Surrogate-model predictions

At the ML-predicted r2SCAN+rVV10 level, Pm-3m Rb3AuO(110) on I41/a CaWO4(001) shows an ideal work of separation of 0.36 J m⁻².
According to ML-predicted r2SCAN+rVV10, fcc Cu(100) on a cubic RuTe2(100) substrate (remark: this method failed a lab check: work of separation) has an ideal work of separation of 1.63 J m⁻².
According to ML-predicted r2SCAN+rVV10, CaF2-type NiSi2(111) on a hexagonal TlInS2(0001) substrate (remark: this method failed a lab check: work of separation) has an ideal work of separation of 0.44 J m⁻².
At the ML-predicted r2SCAN+rVV10 level, rhombohedral LiPb(10-11) on a tetragonal BPO4(100) substrate (remark: this method failed a lab check: work of separation) shows an ideal work of separation of 0.87 J m⁻².
At the ML-predicted r2SCAN+rVV10 level, body-centered cubic K(110) on a hexagonal LaSeF(10-12) substrate (remark: this method failed a lab check: work of separation) shows an ideal work of separation of 0.8 J m⁻².
At the ML-predicted r2SCAN+rVV10 level, I4/mmm WSi2(110) on Fm-3m Co2FeAl(111) shows an ideal work of separation of 4.27 J m⁻².
At the ML-predicted r2SCAN+rVV10 level, hexagonal Pt2Si3(0001) on a δ-TaNi3(100) substrate shows an ideal work of separation of 3.91 J m⁻².
At the ML-predicted r2SCAN+rVV10 level, R-3m Sb2Te3(0001) on Fm-3m Rb2TeCl6(100) shows an ideal work of separation of 0.15 J m⁻².
According to ML-predicted r2SCAN+rVV10, AlPO4(10−12) with a Ti(0001) overlayer (remark: this method failed a lab check: a work of adhesion's change between two substrates) has an ideal work of separation of 2.38 J m⁻².
At the ML-predicted r2SCAN+rVV10 level, monoclinic Ni3Sn4(100) on a cotunnite-type BaH2(100) substrate (remark: this method failed a lab check: work of separation) shows an ideal work of separation of 1.76 J m⁻².
According to ML-predicted r2SCAN+rVV10, body-centered cubic Nb(110) on a monoclinic ScTaO4(010) substrate (remark: this method failed a lab check: work of separation) has an ideal work of separation of 1.82 J m⁻².
At the ML-predicted r2SCAN+rVV10 level, tetragonal Ba2PbO4(001) on a tetragonal K2PdCl4(001) substrate shows an ideal work of separation of 0.43 J m⁻².
According to ML-predicted r2SCAN+rVV10, hexagonal La(0001) on a rhombohedral Sb(0001) substrate has an ideal work of separation of 1.36 J m⁻².
At the ML-predicted r2SCAN+rVV10 level, cubic MgAu(100) on a cubic SrS(100) substrate (remark: this method failed a lab check: work of separation) shows an ideal work of separation of 0.75 J m⁻².
According to ML-predicted r2SCAN+rVV10, graphite-structured C(0001) with a Hf(0001) overlayer (remark: this method failed its lab check) has an ideal work of separation of 1.07 J m⁻².
At the ML-predicted r2SCAN+rVV10 level, full-Heusler Co2MnSn(100) on a B1 HoAs(100) substrate shows an ideal work of separation of 3.03 J m⁻².
According to ML-predicted r2SCAN+rVV10, cubic TbHg(100) on a tetragonal SrNb4O6(001) substrate has an ideal work of separation of 2.32 J m⁻².
According to ML-predicted r2SCAN+rVV10, tetragonal Cu2ZnGeS4(110) on a trigonal Te(10-10) substrate has an ideal work of separation of 0.37 J m⁻².
At the ML-predicted r2SCAN+rVV10 level, Fm-3m YSe(100) on I4/mmm Bi2O2Se(103) (remark: this method failed a lab check: work of separation) shows an ideal work of separation of 1.61 J m⁻².
According to ML-predicted r2SCAN+rVV10, cubic Ir(111) on a tetragonal BaTiO3(210) substrate (remark: this method failed a lab check: work of separation) has an ideal work of separation of 1.61 J m⁻².
At the ML-predicted r2SCAN+rVV10 level, tetragonal SrHBr(001) on a hexagonal LiO(10-12) substrate shows an ideal work of separation of 0.57 J m⁻².
According to ML-predicted r2SCAN+rVV10, I4/mmm In(001) on Pm-3m KHgF3(100) (remark: this method failed a lab check: work of separation) has an ideal work of separation of 1.5 J m⁻².
At the ML-predicted r2SCAN+rVV10 level, Fm-3m YSe(100) on P4/mbm V3B2(100) shows an ideal work of separation of 2.44 J m⁻².
At the ML-predicted r2SCAN+rVV10 level, orthorhombic Ir2Si(100) on a tetragonal PtS(110) substrate (remark: this method failed a lab check: work of separation) shows an ideal work of separation of 2.77 J m⁻².